# Estimates from a network trained on simulations for materials that may not exist

When Ta3CoB7 [Cmcm] is calculated with ML-r²SCAN, the bare plasma frequency ω_pl is 3.69 eV. When monoclinic La5RuH2 [Cm] is calculated with ML-r²SCAN, the bare plasma frequency ω_pl is 2.02 eV. When SrY3Al3SiNi [Cm] is calculated with ML-r²SCAN, the bare plasma frequency ω_pl is 2.33 eV. When rhombohedral SrIrO3 [R-3c] is calculated with ML-r²SCAN, the bare plasma frequency ω_pl is 2.45 eV. When orthorhombic CaAgAl3 [Cmcm] is calculated with ML-r²SCAN, the bare plasma frequency ω_pl is 5.04 eV. We ran ML-r²SCAN on hexagonal Mn2MoB6 [P6/mmm] and found that its bare plasma frequency ω_pl is 3.97 eV. We ran ML-r²SCAN on rhombohedral Ti2Pd3Cu3 [R32] and found that its bare plasma frequency ω_pl is 3.26 eV. We ran ML-r²SCAN+U on orthorhombic Sr2CoFeO6 [Cmmm] and found that its bare plasma frequency ω_pl is 2.68 eV. We ran ML-r²SCAN on La2Ga2Si [C2/m] and found that its bare plasma frequency ω_pl is 2.48 eV. When tetragonal Sr3CaSi4Au24 [P42/ncm] is calculated with ML-r²SCAN, the bare plasma frequency ω_pl is 4.09 eV. We ran ML-r²SCAN on orthorhombic Y5Sc4Rh4 [Cmcm] and found that its bare plasma frequency ω_pl is 1.83 eV. We ran ML-r²SCAN, from the Fermi surface on tetragonal Y2Au [I4/mmm] and found that its directionally averaged Drude plasma energy is 3.53 eV. We ran ML-r²SCAN on orthorhombic CaLaHf3Zr3 [Amm2] and found that its bare plasma frequency ω_pl is 2.67 eV. We ran ML-r²SCAN on orthorhombic Sc6OZn2 [Immm] and found that its bare plasma frequency ω_pl is 1.52 eV. We ran ML-r²SCAN on tetragonal CaZnBi2 [P4/nmm] and found that its bare plasma frequency ω_pl is 4.82 eV. When cubic PtThSe [P213] is calculated with ML-r²SCAN, the bare plasma frequency ω_pl is 1.69 eV.